A fitted model's guesses for known or invented materials:

Crystal; Symmetry; Case; Method; Remark; Result
HfO₂-Bi₂O₃-Al₂O₃ glass (15.1 mol% Bi₂O₃ and 10.7 mol% Al₂O₃, balance HfO₂); -; -; ML-r2SCAN with HSE06's shift; "a learned potential made the glass; this method failed a lab check"; predicted Tauc gap 4.09 eV
Ba₂Sc₈Fe₇Ga₈S₂; P4̄m2; -; ML-DFT (r2SCAN); -; predicted band gap 0.00 eV
indium aluminum oxide (In₅AlO₄); P3̄m1; (0001) face; ML-DFT (r2SCAN); -; surface energy 0.23 J/m²
Zn₂Ge₃As₂O₁₃; P1̄; (211̄) face; ML-DFT (r2SCAN); -; ionization potential 7.75 eV